Predictions of a model fitted to DFT:

Q: What does ML-r²SCAN give for NaFe$_{6}$Ge$_{5}$ (R-3m, #166)?
A: The compression modulus is 98 GPa.

Task: estimate the ML-HSE result for SrNi2Sn2O7 (I4/mmm).
Answer: estimated band gap E$_{g}$ 3.03 eV

Task: estimate the ML-r2SCAN+rVV10 with HSE06 band edges result for the Sr$_{2}$SnS$_{4}$(100) (Ama2)/PbS(110) (Fm-3m) heterojunction.
Answer: valence band discontinuity ΔE$_{v}$ (positive if higher in Sr$_{2}$SnS$_{4}$) -1.87 eV

Q: What does ML-HSE give for a Si atom occupying a Ga lattice site in GaAlSb$_{2}$ (R3m, #160) (remark: further charges may be stable)?
A: The E(1+/0) - E$_{VBM}$ is 1.06 eV.

Task: estimate the ML-r2SCAN+rVV10 with HSE06 band edges result for Mo(110) on Li$_{2}$O(110) (antifluorite type).
Answer: φ$_{Bn}$ 2.91 eV

Q: What does ML-r2SCAN+rVV10 with HSE06 band edges give for Bi(0001) on CdF$_{2}$(111) (fluorite type)?
A: The φ$_{Bn}$ is 0.45 eV.

Task: estimate the ML-r²SCAN result for the (010) surface of Cd$_{5}$TeSe$_{4}$ (Imm2, #44).
Answer: meta-GGA (r2SCAN) adsorption energy for *H 1.09 eV

Q: What does ML-r2SCAN, quasi-harmonic to first order give for InGa$_{7}$Sb$_{4}$P$_{4}$ (I-42d, #122)?
A: The α$_{V}$/3 at 300 K (r2SCAN) is 6.6 10⁻⁶/K.

Task: estimate the ML-r²SCAN result for ScCo$_{2}$Rh (Cmcm, #63).
Answer: estimated band gap E$_{g}$ 0.00 eV

Q: What does ML-r²SCAN give for amorphous Hf86Si10Sc4 oxynitride with 29% N (remark: a learned potential made the glass)?
A: The ε(0) is 20.7.

Q: What does ML-r²SCAN give for CaHfSi$_{2}$O$_{7}$ (C2, #5)?
A: The hole eff. mass is 3.04 mₑ.

Task: estimate the ML-r2SCAN+U result for monoclinic RaSnVO5 (C2/c, No. 15).
Answer: estimated band gap E$_{g}$ 0.81 eV

Task: estimate the ML-r²SCAN result for Y$_{3}$Cu$_{4}$Ge$_{2}$ (P-62m, #189).
Answer: compression modulus 94 GPa

Q: What does ML-r2SCAN on a learned potential's paths give for Sr vacancy migration in apatite-type Sr$_{5}$(AsO$_{4}$)$_{3}$F (ion charge: 2, path: the easiest)?
A: The E$_{m}$ is 1.50 eV.

Task: estimate the ML-r2SCAN+rVV10 result for PbSe(110) (Fm-3m) with a ZrS$_{2}$(0001) (P-3m1) overlayer (remark: this method failed a lab check).
Answer: ideal work of separation 0.29 J/m^2

Q: What does ML-r²SCAN give for NiCu$_{6}$Ba (Pmmn, #59)?
A: The estimated band gap E$_{g}$ is 0.00 eV.

Task: estimate the ML-HSE result for Nb on Al's site in Al4SnO7 (Pmn21) (remark: further charges may be stable).
Answer: E(1+/0) - E$_{VBM}$ 2.81 eV

Task: estimate the ML-r²SCAN result for Ba5Nb3O13 (P-3).
Answer: hole eff. mass 9.6 mₑ

Task: estimate the ML-r²SCAN result for amorphous Si$_{0.95}$Y$_{0.05}$O$_{1.72}$N$_{0.17}$ (remark: a learned potential made the glass).
Answer: formation energy -2.74 eV/atom

Task: estimate the ML-r2SCAN+rVV10 result for Ta$_{2}$Nb$_{4}$Te$_{18}$Mo$_{3}$ (Ama2, #40).
Answer: shear modulus of elasticity 20.9 GPa

Q: What does ML-r²SCAN give for the (120) surface of SrMo2O5 (Pmmm)?
A: The specific surface energy is 1.24 J/m^2.

Q: What does an ML model of the study of adsorption in HSE06+D4 (starting from r2SCAN's structures) give for the (010) surface of Ir$_{6}$Os$_{2}$B$_{8}$Br$_{3}$ (Pmmm, #47)?
A: The adsorption energy ΔE_S calculated with HSE06+D4 is 0.22 eV.

Q: What does ML-r²SCAN give for the dilute limit of Mg doping in zirconium (Zr) (Im-3m, #229)?
A: The ΔH$_{sol}$ (elemental solute reference) is 0.19 eV.

Task: estimate the ML-r2SCAN+rVV10 result for Rh(111) on VB(111) (CrB type) (remark: this method failed a lab check).
Answer: ideal work of separation 5.27 J/m^2